Machine-learning estimates for known or invented materials:

Task: estimate the ML-r2SCAN+rVV10 result for the neutral V$_\text{Po}$ defect in WPo$_{3}$Se$_{8}$ (P$\bar{6}$m2) (Po-rich).
Answer: ΔE$_{f}$ 1.03 eV

Q: What does ML-r2SCAN give for the (2-1-11) surface of NaCuNdF6 (P3)?
A: The surface energy is 0.58 J/m2.